Estimates, from a fitted model

# ML-estimated bulk modulus B [GPa]; ML-estimated characteristic Debye temperature [K]; ML-estimated formation enthalpy [eV/atom]; ML-estimated thermal conductivity [W/(m K)]; ML-estimated rigidity [GPa]
ZnMn₃(SiO₄)₂ | 126 510 -2.54 2.53 51
Ge₂Al₂Se₅ | 32.0 220 -0.69 1.68 17.6
SrZrF6 [Fm-3m] | 35.7 280 -4.08 3.14 19.8
Zn5N6 | 134 450 0.09 6.9 61
Sm₃ReO₇ | 147 400 -3.20 2.16 72
EuMn3Ge5O14 | 118 450 -2.17 2.95 50
PSbCr₂O₈ | 121 570 -2.20 6.5 80
CaP₂ | 50 400 -0.87 2.90 33.0
Mg₃Si₀.₀₁Sn₀.₄₈₇₅Sb₁.₄₉₂₅Te₀.₀₁ | 40.9 230 -0.44 1.44 16.3
Co7O4 | 170 390 -0.79 11.4 51
Mo₃In₇ | 101 270 0.02 5.2 55
AsLiNiO₄ | 98 530 -1.72 4.65 57
orthorhombic GdZnO₃ [#62] | 153 400 -2.73 3.52 63
TiB₄ | 239 1200 -0.59 55 205
Sr3Dy4Er4O15 | 133 400 -3.71 1.83 71
YRh₄P₁₂ | 164 520 -0.70 7.3 92
Al₇Rh₃ | 150 500 -0.78 22.9 85
Ru₀.₉₉Co₀.₀₁ | 324 550 0.00 99 191
Ge₁₂Pd₄Sr | 96 220 -0.32 9.8 18.9
Sr2MnTeO6 | 137 420 -2.44 2.76 60
Fe₂W₃O₈ | 154 380 -1.85 5.3 62
Cs₂TeBr₄.₈I₁.₂ | 13.9 120 -1.14 0.402 7.0
KAg9Ru2 | 90 210 0.22 19.5 30.2
orthorhombic LaCrAs₃ [#57] | 98 280 -0.81 4.52 44.4
SiZn₂ | 77 410 -0.06 8.5 51
Sm₂Ge₂S₇ | 49.0 270 -1.33 1.15 23.6
Sr6Cr2S10 | 53 280 -1.86 1.23 27.5
As3BiTe2.55Se0.45 | 43.8 190 -0.11 0.63 21.0
NaCS2 | 19.1 240 -0.49 1.92 8.7
AgCoS2 | 86 270 -0.39 3.50 30.4
AlLaMg₄ | 46.3 320 -0.21 14.2 25.1
Sm₂Pt₂O₇ | 209 410 -2.21 5.7 86